Properties predicted by machine learning:

Crystal & Symmetry & Case & Functional & Remark & Result \\
\hline
amorphous Si$_{0.32}$P$_{0.31}$Zn$_{0.23}$Al$_{0.14}$O$_{1.86}$ & - & - & ML-r²SCAN with HSE06's shift & a learned potential made the glass; this method failed a lab check & predicted Tauc gap 5.5 eV \\
Mg3Ga2TeS4 & P42/mmc & - & ML-DFT-r2SCAN & - & shear modulus 30 GPa \\
Cl$_{5}$Cs$_{2}$OW & #107 & - & ML-DFT-HSE06 & - & predicted band gap 2.8 eV \\
Ni6Sc2O9 & P-31m & (0001) surface & ML-DFT-r2SCAN & - & ionization potential 5.0 eV \\